Surrogate-model predictions

Compound & Space group & Case & Functional & Pair binding energy at total charge +3 [eV] \\
\hline
InGaZnO4 & P2/m & N on O's site next to Te on O's site, an ordered alloy & ML-HSE06 & 1.7 \\